Estimates, from a fitted model

# ML-estimated Debye temperature Θ_D [kelvin]; ML-estimated melting point [kelvins]; ML-estimated formation enthalpy [eV per atom]; ML-estimated volume per atom [Å³ per atom]
Al2YbGe5 = 290 972 -0.32 19.4
Ni2NdB2N = 467 1838 -0.74 11.2
SnPd2V = 205 1484 -0.41 15.8
V2As2Rh = 321 1504 -0.55 14.8
AlGa2 = 297 452 -0.05 18.0
KCdPO4 = 352 1344 -2.32 14.2
Zr3Cs4Te16 (#15) = 143 1023 -0.86 38
Be2GeTe4 = 238 1134 -0.32 26
Ba0.92Ni4Sb8.4Sn3.6 = 263 1090 -0.32 23
Ag2MgO2 = 277 1404 -1.30 13.1
P-1 AgV2GaO7 = 370 1107 -2.03 12.8
RbCu5S3 = 240 1128 -0.49 18.1
CuVRbO4 = 312 1195 -2.00 15.1
NiGaNb2 = 350 1618 -0.35 15.4
I4/mmm Cs0.95K0.05Fe2As2 = 244 1343 -0.39 23
AlEuGe = 286 1486 -0.67 24
Cr3Na2As3 = 246 1257 -0.39 18.8
Cu2InTa (#225) = 250 1374 -0.04 15.2
PtCrS3 = 269 1334 -0.64 17.8
AgCa2Ge3 = 301 1294 -0.52 22
DyAs2Pd2 (#139) = 250 1572 -0.88 17.9
MnAl2 = 527 1425 -0.22 14.2
NiSbO = 335 1357 -0.84 14.0
La0.09Y0.91MnSi = 387 1730 -0.65 19.3
TiCa2O4 = 612 2140 -3.43 12.3
Al0.03Rh0.97 = 486 2116 -0.05 13.7
ZnMn2Sr2P2O2 = 302 1564 -1.66 17.0
OsGe2 = 383 1553 -0.10 15.5
Zr4Mn4Ge0.08Si6.92 (#139) = 531 1931 -0.71 14.7
AuV2C = 370 1987 -0.38 12.3
Sn3Lu = 181 1097 -0.46 25
Ga20Ti4Sb = 307 872 -0.28 17.2